Crystal & Symmetry & Functional & Estimated VBM–CBM gap [eV] \\
\hline
NbGe$_2$N$_3$ & Imm2, no. 44 & ML-HSE06 & 0.00 \\